TiRh₃/boron arsenide (001)
functional: ML-r2SCAN with HSE06 band edges
remark: this method failed a lab check
electron barrier: 1.34 eV

Er₅Si₃/silicon(001), with Ca segregated at the interface
functional: ML-r2SCAN with HSE06 band edges
remark: this method failed a lab check; 4f levels left out
electron barrier: 0.18 eV

Zr₃Ir/diamond(111)
functional: ML-r2SCAN with HSE06 band edges
remark: this method failed a lab check
electron barrier: 4.04 eV

Ni₄B₃/AlGaN₂(0001)
functional: ML-r2SCAN with HSE06 band edges
remark: this method failed a lab check
electron barrier: 2.16 eV

Pd₃P/gallium arsenide (001)
functional: ML-r2SCAN with HSE06 band edges
remark: this method failed a lab check
electron barrier: 0.72 eV

yttrium dodecaboride/InAlAs₂(001)
functional: ML-r2SCAN with HSE06 band edges
remark: this method failed a lab check
electron barrier: 0.42 eV

ScNi on InGaP2(001)
functional: ML-r2SCAN with HSE06 band edges
remark: this method failed a lab check
electron barrier: 0.52 eV

V₂B₃/AlGaN₂(000-1)
functional: ML-r2SCAN with HSE06 band edges
remark: this method failed a lab check
electron barrier: 1.58 eV

VNi₂Ga/zinc oxide (10-10)
functional: ML-r2SCAN with HSE06 band edges
remark: this method failed a lab check
electron barrier: -0.18 eV

V2C on GaSb(001)
functional: ML-r2SCAN with HSE06 band edges
remark: this method failed a lab check
electron barrier: 0.41 eV

VIr/germanium(110)
functional: ML-r2SCAN with HSE06 band edges
remark: this method failed a lab check
electron barrier: 0.57 eV

V₃B₂/6H-SiC(0001)
functional: ML-r2SCAN with HSE06 band edges
remark: this method failed a lab check
electron barrier: 0.79 eV